A fitted model's guesses for real and hypothetical materials (not first-principles results).

compound  symmetry  case  method  remark  result
WB<sub>2</sub>/GaN(000-1)  -  -  ML-r2SCAN with HSE06 band edges  this method failed a lab check  n-type Schottky barrier height 0.01 eV
LiScMo<sub>2</sub>O<sub>8</sub>  P-3m1  neutral molybdenum monovacancy, Mo-rich  ML-r2SCAN  -  defect formation energy 11.90 eV
C<sub>7</sub>H<sub>13</sub>IO<sub>5</sub>(201) surface  C2  -  ML-r2SCAN  -  surface energy σ 0.09 J/m²
SbNO  P21/c  -  ML-r2SCAN+rVV10  -  effective mass of a hole (m*<sub>h</sub>) 1.22 m0